compound  symmetry  method  formation energy [eV per atom]
CaTa2In4  I4/mmm, #139  ML-DFT (r2SCAN)  -0.14